Surrogate-model predictions

Task: estimate the ML-r2SCAN+rVV10 result for Ti8Se3 (001) on top of NbIr (101).
Answer: W_sep 3.6 J m-2

Task: estimate the ML-r2SCAN+rVV10 result for P21/m HfSe3(101) on Pm-3m SrMnO3(100).
Answer: W_sep 0.76 J m-2

Task: estimate the ML-r2SCAN+rVV10 result for PdF4 (100) on top of Mg2PN3 (100).
Answer: W_sep 3.28 J m-2

Q: What does ML-r2SCAN+rVV10 give for TaP (103) on top of NiSi (011)?
A: The W_sep is 2.27 J m-2.

Q: What does ML-r2SCAN+rVV10 give for P6/mmm ScB2(11-20) on P4/mmm FePt(001)?
A: The W_sep is 4.2 J m-2.

Task: estimate the ML-r2SCAN+rVV10 result for Ti2O (0001) on top of rhombohedral MoS2 (0001) (remark: this method failed a lab check: work of separation).
Answer: W_sep 2.15 J m-2

Task: estimate the ML-r2SCAN+rVV10 result for hexagonal CdS (11-20) on top of In2Se3 (10-10).
Answer: W_sep 0.94 J m-2

Q: What does ML-r2SCAN+rVV10 give for Nb3B2 (100) on top of IrO2 (110)?
A: The W_sep is 5.19 J m-2.

Task: estimate the ML-r2SCAN+rVV10 result for Ti (0001) on top of NaTmS2 (10-14) (remark: this method failed a lab check: work of separation).
Answer: W_sep 1.86 J m-2

Q: What does ML-r2SCAN+rVV10 give for Fm-3m Na2Se(111) on Cmc21 Zn2PN3(100)?
A: The W_sep is 0.69 J m-2.

Q: What does ML-r2SCAN+rVV10 give for Im-3m W(110) on P63/m Nb3Te4(10-10)?
A: The W_sep is 2.16 J m-2.

Task: estimate the ML-r2SCAN+rVV10 result for a Re (0001)/MoB2 (10−14) stack (remark: this method has passed no lab check, and failed one on pairs that react).
Answer: W_sep 4.42 J m-2

Q: What does ML-r2SCAN+rVV10 give for Cu2MgSiS4 (010) on top of CaCrO4 (100)?
A: The W_sep is 0.67 J m-2.

Task: estimate the ML-r2SCAN+rVV10 result for Al3Sc(111) on NiSi(111) (MnP structure) (remark: this method has passed no lab check, and failed one on pairs that react).
Answer: W_sep 2.85 J m-2

Q: What does ML-r2SCAN+rVV10 give for α-W (110) on top of As2O5 (110) (remark: this method failed a lab check: work of separation)?
A: The W_sep is 3.18 J m-2.

Task: estimate the ML-r2SCAN+rVV10 result for TiC (100) on top of B2O3 (01-11) (remark: this method failed a lab check: work of separation).
Answer: W_sep 0.42 J m-2

Task: estimate the ML-r2SCAN+rVV10 result for Li2CN2 (101) on top of ScVO4 (110).
Answer: W_sep 0.55 J m-2

Q: What does ML-r2SCAN+rVV10 give for Ti3InN (110) on top of TaSi2 (10-10)?
A: The W_sep is 4.37 J m-2.

Task: estimate the ML-r2SCAN+rVV10 result for LaMg3 (100) on top of Gd3BiO3 (100) (remark: this method failed a lab check: work of separation).
Answer: W_sep 1.6 J m-2

Q: What does ML-r2SCAN+rVV10 give for a CuAu (101)/TiAl-terminated Ti3AlC (111) stack (remark: this method has passed no lab check, and failed one on pairs that react)?
A: The W_sep is 3.61 J m-2.

Q: What does ML-r2SCAN+rVV10 give for a Hf (0001)/Al-terminated Ti2AlC (0001) stack (remark: this method has passed no lab check, and failed one on pairs that react)?
A: The W_sep is 3.53 J m-2.

Task: estimate the ML-r2SCAN+rVV10 result for Nb5B6 (010) on top of Mg (0001).
Answer: W_sep 2.76 J m-2

Task: estimate the ML-r2SCAN+rVV10 result for VP (10-10) on top of AlSb (110) (remark: this method failed a lab check: work of separation).
Answer: W_sep 1.41 J m-2

Q: What does ML-r2SCAN+rVV10 give for ThSiO4 (110) on top of AlGaN2 (110) [wurtzite (10-10)]?
A: The W_sep is 1.26 J m-2.